Q: What does ML-hybrid DFT (HSE06) give for orthorhombic Li$_{2}$BeCl$_{4}$ [#70]?
A: The predicted E$_{gap}$ is 7.50 eV.

Q: What does ML-r2SCAN with hybrid band edges give for amorphous Hf0.7Ge0.3O1.45N0.36 on GaN (remark: a learned potential made the glass; this method failed a lab check)?
A: The conduction band discontinuity (Hf$_{0.7}$Ge$_{0.3}$O$_{1.45}$N$_{0.36}$ relative to GaN) is 1.39 eV.

Task: estimate the ML-r2SCAN and r2SCAN+rVV10 result for stannite-type Cu$_{2}$CoGeSe$_{4}$.
Answer: ε$_{s}$ 13.6

Q: What does ML-r2SCAN with hybrid band edges give for amorphous Ge0.8Ti0.2O1.71P0.19 on GaN (remark: a learned potential made the glass; this method failed a lab check)?
A: The conduction band discontinuity (Ge$_{0.8}$Ti$_{0.2}$O$_{1.71}$P$_{0.19}$ relative to GaN) is 1.67 eV.